1. ZrOsIrAl in #216, (100) surface plane: an ML model of the study of adsorption in HSE06 (starting from r2SCAN+rVV10's structures) sulfur adsorption energy calculated with the HSE06 hybrid functional -2.8 eV